Estimated by a model fitted to DFT

compound  space group  case  functional  remark  result
wurtzite GaN  -  Sc_i with charge +1  ML-estimated HSE06  -  migration barrier 1.88 eV
HfO2  Pca21  Al at a site normally held by Hf in the first coordination shell of an extra Mn atom between lattice sites  ML-HSE06  shallow levels aren't counted  ε(+4/+3) − E_V 0.93 eV
zinc-blende CdTe  -  one O atom in place of a host Te atom next to the In-on-Cd substitution  estimated HSE06  shallow levels aren't counted  E_C − ε(+1/-1) 0.02 eV
rutile SnO2  -  Y_Sn substitution next to a Cl_i interstitial  estimated HSE06  -  binding energy in the neutral charge state 3.09 eV
cubic diamond (C)  -  interstitial H atom next to Pd at a site normally held by C  estimated HSE06  -  binding energy of the neutral pair 2.22 eV
θ-Al2O3  C2/m  Re-on-Al substitution adjacent to the N_i defect  ML-predicted HSE06  -  stabilization energy of the pair in Re_Al(-1) + N_i(-1) → Re_Al–N_i(-2) -0.08 eV
2H-WSe2  P63/mmc  first-neighbour pair formed by As substituting for Se and an empty Se lattice site  ML-predicted HSE06  shallow levels aren't counted  transition level above valence band (-1/-2) 1.34 eV
α-quartz SiO2  -  iron at a silicon site paired with a nitrogen interstitial  ML-estimated HSE06  -  fixed-charge binding energy (q = +1) 1.84 eV
4H-SiC  -  Te on C's site next to interstitial O  ML-estimated HSE06  -  binding energy (positive if they attract) (Te_C(0) + O_i(0) → Te_C–O_i(0)) 2.1 eV
β-Ga2O3  -  N replacing an O atom next to a Co interstitial  ML-predicted HSE06  -  E_B (neutral) 2.38 eV
quartz-type GeO2  -  Na substituting for Ge paired with Ti at a site normally held by Ge at nearest-neighbour distance  ML-estimated HSE06  -  binding energy of the complex formed via Na_Ge(0) + Ti_Ge(0) → Na_Ge–Ti_Ge(0) 0.92 eV
hafnon, HfSiO4  -  first-neighbour pair formed by a vacancy left by a missing Si atom and a vacancy left by a missing Si atom  ML-estimated HSE06  shallow levels aren't counted  ε(-4/-5) measured down from the conduction band edge 3.61 eV
MgO  Fm-3m  Ga on O's site next to N on O's site  surrogate HSE06  -  binding energy of the complex formed via Ga_O(+1) + N_O(-1) → Ga_O–N_O(0) 1.62 eV
wurtzite AlN  P63mc  Be on the Al sublattice with an interstitial Fe atom as its nearest neighbour  ML-estimated HSE06  shallow levels aren't counted  transition level above valence band (0/-1) 4.28 eV
Ag  Fm-3m  S migration by the vacancy mechanism, fcc, on Ag's site, paired with a vacancy of Ag  surrogate r2SCAN  -  migration barrier 0.48 eV
zinc-blende GaAs  -  Zn on the Ga sublattice paired with the C_i defect at nearest-neighbour distance  ML-estimated HSE06  -  energy gain upon Zn_Ga(-1) + C_i(+1) → Zn_Ga–C_i(0) 0.65 eV
diamond cubic Si  Fd-3m  interstitial Na beside an extra, interstitial Cr atom  ML-predicted HSE06  -  defect-pair binding energy for Cr_i(+1) + Na_i(+1) → Cr_i–Na_i(+2) -0.18 eV
In2O3  Ia-3  vacancy-mediated Re diffusion, bixbyite, on In's site, paired with a vacancy of In, charge +1  ML-predicted HSE06  -  migration enthalpy 3.31 eV
zincite (ZnO)  -  Cl_O-Mg_Zn pair  ML-HSE06  -  fixed-charge binding energy for Cl_O(+1) + Mg_Zn(0) → Cl_O–Mg_Zn(+1) -0.11 eV
bulk 2H-MoS2  -  Ge_Mo substitutional defect next to C at a site normally held by Mo  surrogate HSE06  -  energy gain upon C_Mo(-1) + Ge_Mo(-2) → C_Mo–Ge_Mo(-3) -0.26 eV
Si2N2O  Cmc21  N_O-Na_Si complex  ML-estimated HSE06  shallow levels aren't counted  thermodynamic 0/-1 level above the valence band 1.89 eV
tetragonal SrTiO3  I4/mcm  complex of Al in place of one Ti atom and W on the Sr site  ML-estimated HSE06  shallow levels aren't counted  E(+1/0) − E_VBM 2.99 eV
monoclinic ZrO2  -  single P atom replacing O immediately neighbouring Nb substituting for Zr  surrogate HSE06  shallow levels aren't counted  -1/-2 charge-state transition energy above the VBM 4.68 eV
Si3N4  P63/m  interstitial Hf atom in the +1 charge state, β-phase  ML-estimated r2SCAN  -  long-range migration barrier 0.94 eV